Estimated by a model fitted to DFT

We ran ML-HSE06 on the nearest-neighbour configuration of Ag at a site normally held by C and Te at a site normally held by C in 3C-SiC (F-43m) and found that its energy gain upon Ag_C(-2) + Te_C(+2) → Ag_C–Te_C(0) is 1.61 eV.

We ran ML-estimated HSE06 on aluminum at a hafnium site paired with a nitrogen atom at an interstitial site in monoclinic HfO2 (P21/c) and found that its complex binding energy, Al_Hf(-1) + N_i(-3) → Al_Hf–N_i(-4) is -0.15 eV.